Surrogate-model predictions

## Na2HgO2 (001) [I4/mmm] covered by Pd2Ge (10-10) [P-62m]
ML-predicted r2SCAN+rVV10 results
remark: this method failed a lab check: work of separation
work of separation: 0.9 J/m²

## MgGeAs2 (110) [I-42d] covered by LaSeF (10-12) [P6_3/mmc]
ML-predicted r2SCAN+rVV10 results
work of separation: 0.9 J/m²

## Al3Sc (111)–CoSi2 (111) interface
ML-predicted r2SCAN+rVV10 results
remark: this method has passed no lab check, and failed one on pairs that react
work of separation: 2.7 J/m²

## CaO (100) [Fm-3m] covered by LaMg (110) [Pm-3m]
ML-predicted r2SCAN+rVV10 results
remark: this method failed a lab check: work of separation
work of separation: 0.8 J/m²

## PtCoO2 (0001) [R-3m] covered by MoO2 (010) [P2_1/c]
ML-predicted r2SCAN+rVV10 results
work of separation: 3.7 J/m²

## VNi3 (001) [I4/mmm] covered by W2C (101) [Pbcn]
ML-predicted r2SCAN+rVV10 results
work of separation: 5.3 J/m²

## In (001) [I4/mmm] covered by PdAs2 (100) [Pa-3]
ML-predicted r2SCAN+rVV10 results
work of separation: 1.4 J/m²

## Nb3Au (100) [Pm-3n] covered by Y2BiO2 (103) [I4/mmm]
ML-predicted r2SCAN+rVV10 results
work of separation: 2.1 J/m²